Rough figures, taken from calculations and perturbed at random

Compound & System & Functional & E$_{mig}$ within the (0 0 1) plane [eV] \\
\hline
hexagonal BN & zirconium interstitial migration, +2 charge state, unpaired electrons: 2 & approximate r²SCAN & 0.97 \\